At the ML-r²SCAN+rVV10 level, La10HfCo3O4 in Pm-3m shows an elastic constant C$_{12}$ of 47 GPa.
According to ML-r²SCAN+rVV10, the RuAl (110) [Pm$\bar{3}$m]/AuSn (10$\bar{1}$1) [P6$_3$/mmc] interface has a shortest nearest-neighbour distance across the interface of 2.54 Å.
According to ML-r²SCAN, IIr2Ga9 in P6/mmm has an elastic modulus of 98 GPa.
At the ML-r²SCAN level, Co$_5$Ir$_4$ in P4$_2$/mnm shows a saturation magnetic polarisation J$_s$ of 1.167 T.